Machine-learning estimates for real and hypothetical materials:

ML-r2SCAN+rVV10 with HSE06 band edges predicts that cubic zinc sulfide (100)/bismuth stannate (110) has a valence band offset of ZnS with respect to Bi2Sn2O7 of 1.32 eV. ML-r2SCAN+rVV10 with HSE06 band edges gives I41/amd ScPO4(110) on I-42d CdSnAs2(110) a valence band offset of ScPO4 with respect to CdSnAs2 of -4.10 eV. ML-r2SCAN+rVV10 with HSE06 band edges gives indium monoselenide (0001) (P-6m2)/Si3Ge(112) [diamond structure (110)] a valence band offset of InSe with respect to Si3Ge of -0.24 eV. ML-r2SCAN+rVV10 with HSE06 band edges gives SrGd2O4(100)/zinc oxide (0001)A (remark: 4f levels left out) a valence band offset of SrGd2O4 with respect to ZnO of -0.04 eV. ML-r2SCAN+rVV10 with HSE06 band edges predicts that Ga2AsP(001) [zincblende (100)]/BaAgSb(0001) has a valence band offset of Ga2AsP with respect to BaAgSb of -0.89 eV. ML-r2SCAN+rVV10 with HSE06 band edges predicts that P-4m2 InGaP2(100) [zincblende (110)] on Pnma Cs2S(001) has a valence band offset of InGaP2 with respect to Cs2S of 0.46 eV. ML-r2SCAN+rVV10 with HSE06 band edges gives tin dioxide (100)/KPrO2(10-14) (remark: 4f levels left out) a valence band offset of SnO2 with respect to KPrO2 of -2.38 eV. ML-r2SCAN+rVV10 with HSE06 band edges predicts that hexagonal gallium nitride (11-20)/barium stannate (110) has a valence band offset of GaN with respect to BaSnO3 of 1.64 eV. ML-r2SCAN+rVV10 with HSE06 band edges gives phosphorus pentoxide (100)/copper indium oxide (11-20) a valence band offset of P2O5 with respect to CuInO2 of -5.85 eV. ML-r2SCAN+rVV10 with HSE06 band edges gives I41/amd Mg2NF(101) on P42/mnm MgSb2O6(001), fit 2 a valence band offset of Mg2NF with respect to MgSb2O6 of 1.45 eV. ML-r2SCAN+rVV10 with HSE06 band edges predicts that lutetium stannate (110)/cesium lead fluoride (100) has a valence band offset of Lu2Sn2O7 with respect to CsPbF3 of -2.07 eV. ML-r2SCAN+rVV10 with HSE06 band edges gives monoclinic gallium oxide (100)/AlInN2(110) [wurtzite (10-10)] a valence band offset of Ga2O3 with respect to AlInN2 of -1.83 eV.